Estimated by a model fitted to DFT

R-3m RbSmO2(10-14) on Fm-3m LiBr(110) by surrogate r2SCAN+rVV10 => work of separation 0.59 J/m²
film of Zr(10-10) on Ho(0001) by surrogate r2SCAN+rVV10 => work of separation 2.88 J/m²
film of YB4(001) on LaSn3(100) by surrogate r2SCAN+rVV10 => work of separation 3.18 J/m²
I4/m Hf5Te4(100) on Fm-3m Ag(111) by surrogate r2SCAN+rVV10 => work of separation 0.86 J/m²